compound  symmetry  case  method  remark  result
V2CoPd5Rh  #99  -  ML-r²SCAN  -  estimated VBM–CBM gap 0.0 eV
Yb contact on H-terminated diamond(110)  -  -  ML-r²SCAN  -  interface energy 0.0 J m⁻²
Ga2Cu3  #43  (100)-oriented surface  ML-r²SCAN+rVV10  -  surface energy γ 1.2 J m⁻²
VCo3  #194  -  ML-r²SCAN  without LO-TO splitting  highest Γ-point phonon frequency 306 cm⁻¹
Ti-Y-O-N glass (cation ratio Ti:Y = 55:45, N/(N+O) = 0.05)  -  -  ML-r²SCAN with HSE06's shift  a learned potential made the glass; this method failed a lab check  estimated Tauc gap 4.0 eV
Tl2GeIBr3  I4mm  -  ML-r²SCAN+rVV10  -  effective mass of a hole (m*h) 0.16 m_e
amorphous Fe63Zr37 oxide  -  -  ML-r²SCAN with HSE06's shift  a learned potential made the glass; this method failed a lab check  estimated Tauc gap 4.1 eV
monolayer Sb2Te3 on Bi(01-12)  -  -  ML-r²SCAN+rVV10 with HSE06 band edges  this method failed a lab check  φBn -0.2 eV
La0.4Al0.36Si0.24Ox glass  -  -  ML-HSE06  a learned potential made the glass  estimated energy gap including band tails 5.5 eV
Ca4B6WO16  #217  -  ML-r²SCAN  -  me* 6 m_e
ordered CdTe0.75S0.25  #121  -  ML-r²SCANh  -  εs 10
Rb9Cu3Te2Se4  #167  -  ML-r²SCAN+rVV10  without LO-TO splitting  highest Γ-point phonon frequency 287 cm⁻¹
tetragonal BaTiO3(100)/rhombohedral CaPtF6(11-20) junction  -  -  ML-r²SCAN+rVV10  this method failed a lab check  work of interfacial separation 1.0 J m⁻²
KZn15S15Cl  #6  -  ML-r²SCAN  without LO-TO splitting  highest Γ-point phonon frequency 367 cm⁻¹
amorphous SiO2/HfO2 interface with 10.9×10¹⁴ cations per cm² (50% W, 50% Zr) added as an oxide layer  -  -  ML-r²SCAN  a learned potential made the glass; this method failed a lab check; the HfO2 is largely crystalline  shift in threshold voltage -0.15 V
RaNiIO6  #149  -  ML-r²SCAN  -  ΔEf -1.3 eV atom⁻¹